Throughout this document, values are a machine-learned model's estimates of what the named functional would produce, not calculations or measurements. Some random noise has been added.

In the case of the Fe-on-Ga substitution and the Ge_Ga substitutional defect in adjacent positions in the GaN (P63mc) lattice, the pair binding energy (neutral charge states, negative if unbound) from estimated HSE06 is about 0.6 eV.
For the nearest-neighbour pair of the Mo_Zn substitutional defect and a single Al interstitial in ZnS (F-43m) (remark: all defects neutral), the defect-defect binding energy expected from estimated HSE06 is about 2.8 eV.
The value we adopt for the estimated HSE06 binding energy (cost of moving the two defects far apart, all species neutral) of a complex of the Ce vacancy and an interstitial F atom at nearest-neighbour separation in CeO2 is -0.05 eV.
The estimated HSE06 number for the pair stabilization energy (energy saved by combining two neutral defects into a neutral complex) of vanadium on the Mo sublattice and one Li atom adsorbed on the sheet side by side in monolayer MoS2 is 2.1 eV.
Entry for Ti at a site normally held by Al immediately neighbouring the Au_i defect in AlN (P63mc): estimated HSE06 pair binding strength (energy by which the neutral pair lies below its separate neutral constituents) = about 3.0 eV.
System: the first-neighbour pair formed by Bi on the O sublattice and one As atom in place of a host Hf atom in monoclinic HfO2 (remark: all defects neutral); functional: estimated HSE06; defect-pair binding energy: 4.66 eV.
With the estimated HSE06 functional, the binding energy (cost of moving the two defects far apart, all species neutral) for CdTe containing Zr occupying one Cd site and an extra Ta atom between lattice sites as nearest neighbours works out to 1.56 eV.
Within the estimated HSE06 approximation, the defect-pair binding energy (all species neutral, positive for attraction) for a defect pair in monolayer MoTe2 with a single Mn adatom next to the Sb-on-Mo substitution takes the value 2.27 eV.
[estimated HSE06] The pair binding energy (neutral charge states, negative if unbound) for a pair of adjacent defects in ZnO (P63mc) comprising C on the O sublattice and a vacancy on the O sublattice is 1.08 eV.
This section concerns substitutional B on the Ti site and substitutional Nb on the Ti site on neighbouring sites in SrTiO3 (I4/mcm), whose pair binding strength (energy by which the neutral pair lies below its separate neutral constituents) in estimated HSE06 is 2.9 eV.
Going by estimated HSE06, the pairwise binding energy for Mg occupying one Ga site adjacent to Zn at a site normally held by Ga in zinc-blende GaP (remark: all defects neutral) should be about 0.7 eV.
Based on estimated HSE06, the defect-pair binding energy (all species neutral, positive for attraction) for monolayer WS2 containing a single vanadium adatom and the Y-on-W substitution as nearest neighbours is estimated at 2.37 eV.
What does estimated HSE06 give for the neutral binding energy (referenced to the two isolated neutral defects, positive if pairing is favoured) of the W_Ga substitutional defect paired with the V_As defect at nearest-neighbour distance in In0.5Ga0.5As, with In and Ga in alternate (001) planes (the real alloy is mostly random)? 0.06 eV.
According to estimated HSE06, the neutral-pair binding energy for an interstitial Mn atom as a nearest neighbour of a single Sr atom replacing Si in Si3N4 (P63/m) equals 5.0 eV.
The estimated HSE06 functional places the pair dissociation energy (energy needed to split the neutral pair into isolated neutral defects) for wurtzite ZnO containing C on the O sublattice and a single Te atom replacing O as nearest neighbours at 1.1 eV.
